Estimates, from a fitted model

Columns: ML-estimated highest phonon frequency [cm⁻¹]; ML-estimated volume per atom V₀ [Å³/atom]; ML-estimated total thermal conductivity [W/m·K]; ML-estimated incompressibility [GPa]; ML-estimated formation enthalpy [eV/at.]
InTaS4: 397 22 2.0 42.9 -0.90
Eu3In5O12 (Ia-3d): 664 13.8 5.6 154 -2.54
K2NaYBr6: 217 34 0.72 15.4 -2.09
AlTi4P3: 427 15.0 7.6 148 -1.16
NaPO2: 1038 13.8 3.1 35.8 -2.23
NiSiN2: 949 9.6 25 186 -0.65
Ba2NaReN4: 953 18.2 2.6 67 -0.86
Sm4Ti(SO)4: 580 18.0 1.5 99 -3.02
Rb2Ta3BiO10: 885 14.9 1.3 100 -2.65
Cd(BrO3)2: 839 15.6 1.7 25.4 -0.33
Mg2BeP2: 491 17.4 5.5 67 -0.70
SbI: 152 38 0.9 16.9 -0.20
Na2SeS3 (P2_1/c): 422 24 1.0 20.3 -0.72
Cs2RbMnB6N6: 1908 17.4 2.7 46.5 -0.90
CdFe2O2Cl2: 580 16.6 2.1 58 -1.40
ZrHfSe4: 243 25 4.0 35.1 -1.49
ZnCu2MoO6 (P21/c): 906 12.9 2.3 66 -1.47
Cd12HgTe3Se10: 197 29 1.6 49.5 -0.63
FeMg2InO5: 685 11.2 8 163 -2.36
LiNa3Ir2O6: 635 10.9 3.4 94 -1.47
RbPdC2: 2178 24 4.7 33.2 0.12
Mg4GeO5: 589 10.4 5.9 132 -2.72
Y3ScO6: 635 14.1 8 156 -3.96
Sr2Fe0.47Cu0.3Ni0.2Te0.94O6 (C2/m): 757 12.5 2.8 138 -2.27
Ho2TaO2: 432 15.5 11 148 -2.41
LiNbTeO6 (R3): 861 11.3 4.2 112 -2.06
NaAlSi0.08H2C0.92O5 (Imma): 3255 9.8 2.0 51 -2.08
Cs2NaBiBr6: 179 37 0.31 16.5 -1.51
Al4Ge3: 347 20 4.7 72 -0.08
TaNa3Se4: 285 26 0.8 20.4 -1.13
ReH9Ag2: 2235 9.6 1.3 29.4 0.16
PH4O4F: 3366 9.9 1.3 21.4 -1.64